amorphous Fe72Ta24Si4 (at.%) | ML-r²SCAN (remark: a learned potential made the glass) | mass density (ρ) 10.65 g/cm³
amorphous Hf0.73Al0.27O0.746N0.746 | ML-r²SCAN+rVV10 (remark: a learned potential made the glass) | mass density (ρ) 8.64 g/cm³